Surrogate-model predictions

Formula & Method & Remark & Work of separation W_sep [J/m²] \\
\hline
CoGe2 (201) [Cmce]/CoGa (110) [Pm-3m] interface & estimated r2SCAN+rVV10 & - & 3.1 \\
Nb (111) [Im-3m]/BiOBr (001) [P4/nmm] interface & estimated r2SCAN+rVV10 & this method failed a lab check: work of separation & 0.93 \\
Pm-3m Cu3Au(111) on P212121 GeF2(101) & estimated r2SCAN+rVV10 & this method failed a lab check: work of separation & 0.69 \\
Hf3Ge2 (110) [P4/mbm]/Rb2TeCl6 (110) [Fm-3m] interface & estimated r2SCAN+rVV10 & this method failed a lab check: work of separation & 1.75 \\
W5Si3 (110) [I4/mcm]/LaPd3 (110) [Pm-3m] interface & estimated r2SCAN+rVV10 & - & 3.59 \\
RuO2 (100) [P4_2/mnm]/LaCuO2 (01-12) [R-3m] interface & estimated r2SCAN+rVV10 & this method failed a lab check: work of separation & 1.1 \\
Ni3B (010) [Pnma]/BN (0001) [P6_3/mmc] interface & estimated r2SCAN+rVV10 & this method failed a lab check: work of separation & 1.26 \\
CaMg2As2 (10-11) [P-3m1]/CrN (100) [Fm-3m] interface & estimated r2SCAN+rVV10 & - & 0.9 \\
GdTaO4 (001) [P2/c]/BiO2 (100) [C2/c] interface & estimated r2SCAN+rVV10 & - & 0.77 \\
TaN (100) [Fm-3m]/MgI2 (01-11) [P-3m1] interface & estimated r2SCAN+rVV10 & this method failed a lab check: work of separation & 0.57 \\
RuO2 (110) [P4_2/mnm]/Th (111) [Fm-3m] interface & estimated r2SCAN+rVV10 & - & 5.23 \\
P63/mmc Ti2AlN(0001) on Pnma GeSe(001) & estimated r2SCAN+rVV10 & this method failed a lab check: work of separation & 2.96 \\
TaSi2 (10-10) [P6_422]/Ba3Nb2O8 (01-12) [R-3m] interface & estimated r2SCAN+rVV10 & this method failed a lab check: work of separation & 1.28 \\
Fm-3m Ni(100) on P-3m1 MgBr2(0001) & estimated r2SCAN+rVV10 & this method failed a lab check: work of separation & 0.38 \\
Rh2P (111) [Fm-3m]/PbTiO3 (100) [P4mm] interface & estimated r2SCAN+rVV10 & this method failed a lab check: work of separation & 1.16 \\
Im-3m Nb(110) on P4/mmm TaRu(101) & estimated r2SCAN+rVV10 & - & 4.63 \\
Fd-3m LaPt2(111) on I4/mmm Ca4Bi2O(001) & estimated r2SCAN+rVV10 & this method failed a lab check: work of separation & 1.42 \\
TiSi2 (010) [Cmcm]/V (100) [Im-3m] interface & estimated r2SCAN+rVV10 & - & 4.51 \\
Fm-3m LaMg3(110) on Pm-3m TbHg(110) & estimated r2SCAN+rVV10 & - & 2.03 \\
LaZn5 (10-10) [P6/mmm]/AlF3 (11-20) [R-3c] interface & estimated r2SCAN+rVV10 & this method failed a lab check: work of separation & 1.07 \\
Ir3Si (101) [I4/mcm]/AcCl3 (10-10) [P6_3/m] interface & estimated r2SCAN+rVV10 & this method failed a lab check: work of separation & 0.58 \\
Ca3BiN (110) [Pm-3m]/BaBr2 (100) [Pnma] interface & estimated r2SCAN+rVV10 & - & 0.41 \\
CoGe2 (110) [Cmce]/KZnF3 (110) [Pm-3m] interface & estimated r2SCAN+rVV10 & this method failed a lab check: work of separation & 0.62 \\
TbN (100) [Fm-3m]/LaAlO3 (01-12) [R-3c] interface & estimated r2SCAN+rVV10 & - & 1.17 \\